Estimates, from a fitted model

# ML-estimated specific electrical resistance [μΩ cm]; ML-estimated CTE [10⁻⁶/K]; ML-estimated melting point T_m [K]; ML-estimated enthalpy of formation ΔH_f [eV per atom]
Ta3Er2Ti2Si2B18 = 29, 6.2, 2659, -0.73
Ti2LuB2C = 38, 6.8, 2444, -0.84
ZnCu4 = 3.4, 17.0, 1203, -0.07
cerium oxide CeO = 73, 11.7, 2909, -3.16
manganese nickel sulfide MnNi2S4 = 450, 12.9, 1182, -0.58
intermetallic PrSn2Pd2 = 44, 14.3, 1589, -0.85
intermetallic NbGaRh2 (Fm-3m, no. 225) = 80, 9.8, 1872, -0.63
Hf5Si4N = 47, 8.5, 2582, -1.06
Nb4Se7 = 260, 11.7, 1627, -0.99
YBe13 = 16, 8.9, 1881, -0.18
intermetallic MgPb = 12, 27.7, 777, -0.18
intermetallic SrCr2Au2 = 53, 14.8, 1410, -0.23
LuB1.94Ti0.06 = 26, 7.7, 2519, -0.89
intermetallic Pb0.99In0.01 = 28, 29.6, 567, -0.03
intermetallic HoMg2In9 (P63/mmc, no. 194) = 22, 21.8, 826, -0.24
GaPdAu = 23, 16.4, 1044, -0.43
GdF = 110, 15.6, 1751, -2.88
TiN0.7736Br0.1934 = 76, 11.2, 2522, -1.72
intermetallic NdInRh = 65, 13.0, 1542, -0.71
GeMo2C = 39, 7.6, 2009, -0.16
TiGeRh = 200, 10.9, 1770, -0.81
intermetallic BaAuIn = 78, 16.9, 1184, -0.64
CrSiRu = 140, 9.2, 1865, -0.44
RhPt2 = 9, 8.7, 2017, 0.01
Na2AlAg = 11, 35.4, 657, -0.05
intermetallic CuAu0.69Ir0.31 = 17, 12.7, 1205, 0.01
ScHfTaSb4Nb = 90, 10.6, 1815, -0.62
calcium iron nickel phosphide CaFeNiP2 = 90, 14.6, 1378, -0.85
gadolinium gallium aluminum silicide GdGa2.9Al0.1Si = 66, 15.0, 1060, -0.48
barium iron silicide BaFe2Si2 = 170, 11.2, 1535, -0.36
lead germanide Pb0.72Ge0.28 = 80, 13.0, 505, 0.13
intermetallic YInCo3 = 110, 13.1, 1442, -0.27